# Properties predicted by machine learning

When lanthanum nickel zinc germanide (La2Ni3ZnGe4) (P-4m2) is calculated with ML-r2SCAN, the best-axis ρλ is 11.8 ×10⁻¹⁶ Ω m².

When Ba2In2Sb2P (P-1) is calculated with ML-r2SCAN+rVV10, the best-axis ρλ is 22.2 ×10⁻¹⁶ Ω m².

When the Ba-Ir-Zn compound Ba6Ir5Zn (Cmmm) is calculated with ML-r2SCAN, the best-axis ρλ is 21.1 ×10⁻¹⁶ Ω m².

When the Ca-La-Ir compound CaLaIr (P4/nmm) is calculated with ML-r2SCAN, the best-axis ρλ is 38.9 ×10⁻¹⁶ Ω m².

We ran ML-r2SCAN on Ta2Pt5Al (I4/mmm) and found that its best-axis ρλ is 13.6 ×10⁻¹⁶ Ω m².

When Nb14MoIr (P4/mmm) is calculated with ML-r2SCAN, the best-axis ρλ is 6.15 ×10⁻¹⁶ Ω m².

When the Sr-In-Sn-Pt compound Sr5In10Sn7Pt2 (Cmmm) is calculated with ML-r2SCAN, the best-axis ρλ is 20.4 ×10⁻¹⁶ Ω m².

When yttrium tantalum nitride (Y3Ta2N6) (I4/mmm) is calculated with ML-r2SCAN, the best-axis ρλ is 24.0 ×10⁻¹⁶ Ω m².

We ran ML-r2SCAN on niobium platinum boride (NbPtB3) (P-62m) and found that its best-axis ρλ is 11.0 ×10⁻¹⁶ Ω m².

We ran ML-r2SCAN on VNi4Pd5 (P4/mmm) and found that its best-axis ρλ is 8.0 ×10⁻¹⁶ Ω m².

We ran ML-r2SCAN on Sr2CaSn2IrPt2 (Cmcm) and found that its best-axis ρλ is 15.7 ×10⁻¹⁶ Ω m².

We ran ML-r2SCAN on calcium cobalt iridium carbide (CaCoIrC2) (I-4m2) and found that its best-axis ρλ is 18.2 ×10⁻¹⁶ Ω m².